Output of a DFT surrogate (not first-principles results):

- HfS2 (0001) (P-3m1) with a Si3Ge (112) (P-4m2) [diamond structure (110)] overlayer: ML-r²SCAN+rVV10 (remark: this method failed a lab check) ideal work of separation (W_sep) 0.37 J/m²
- SmAlS3 (Pna2_1): ML-DFT (r2SCAN) static dielectric constant κ 14.3
- Zr13Sc7N18 (C2/m), neutral N vacancy defect, N-rich: ML-DFT (r2SCAN) formation enthalpy 3.64 eV
- GeSi26C27 (P-1), Ge_C–C_Ge double antisite, charge: 0: ML-DFT (r2SCAN) E_f (close antisite pair) 5.29 eV
- Mg3Hg3MoWO12 (P-1): ML-r²SCAN+rVV10 predicted band gap E_g 2.01 eV
- AlSF (P4/nmm), F_S–S_F double antisite, charge: 0: ML-DFT (r2SCAN) E_f (close antisite pair) 2.38 eV
- C4H4O4Br2 (C2/c): ML-r²SCAN+rVV10 predicted band gap E_g 3.43 eV
- ZnAs (010) (Pbca) contacted by TiTc (110) (Pm-3m): ML-r²SCAN+rVV10 with HSE06 band edges (remark: this method failed a lab check) Schottky barrier Φ_n 0.68 eV
- junction between BaTiO3 and SrZr0.5Hf0.5O3, (001) orientation, at the in-plane lattice constant of NdScO3: an ML model of a dielectric-dependent hybrid+SOC (remark: this method failed a lab check) ΔE_c (second layer relative to the first layer) 2.10 eV
- AgBr (110) (Fm-3m) with a Bi4Se3 (0001) (R-3m) overlayer, coincidence cell 2: ML-r²SCAN+rVV10 (remark: this method failed a lab check) ideal work of separation (W_sep) 0.42 J/m²
- CdMg4Se5 (R-3m), migration of the Mg interstitial, ion charge: 2, path: the easiest: ML-HSE06 on a learned potential's paths migration barrier E_m 0.63 eV
- Ba3Ge6S12N2 (P-3), (11-21) slab, from the bulk band edges: ML-hybrid DFT (HSE06) IP 6.73 eV
- CeAuSb2 (P4/nmm): ML-r²SCAN+rVV10 bulk modulus K 74 GPa
- Li3YMg9Sb2P6 (C2/c): ML-DFT (r2SCAN) modulus of rigidity 36.7 GPa
- germanium diarsenide (Pa-3), (100) slab: ML-RPBE energy of nitrogen adsorption with the revised Perdew–Burke–Ernzerhof (RPBE) functional 1.51 eV
- Ni4AlS4 (P-43m), (311) slab: ML-DFT (r2SCAN) electron work function 5.20 eV
- melt-quenched amorphous Si30.9Mg10.9O29.1N29.1: ML-DFT (r2SCAN) (remark: a learned potential made the glass) static dielectric constant 8.0
- BiScNi2 (P4/mmm): ML-DFT (r2SCAN) predicted band gap E_g 0.00 eV
- ScRhGe (Pnma), (210) slab: ML-DFT (r2SCAN) electron work function 4.11 eV
- CaAu3In3 (Pmmn): ML-DFT (r2SCAN) E_form -0.51 eV per atom
- Im-3m V(110) on P21/c Sr2TiO4(10-1): ML-r²SCAN+rVV10 with HSE06 band edges (remark: this method failed a lab check) Schottky barrier Φ_n 1.12 eV
- Ni3Sn4/AlGaSb2 (001): ML-DFT (r2SCAN) γ_int 0.71 J/m²
- CuPd(110) on AlN(11−20) (wurtzite structure): ML-r²SCAN+rVV10 (remark: this method failed a lab check) separation work 2.12 J/m²
- CaAl2GeO6 (P4/mmm): ML-DFT (r2SCAN) E_form -2.80 eV per atom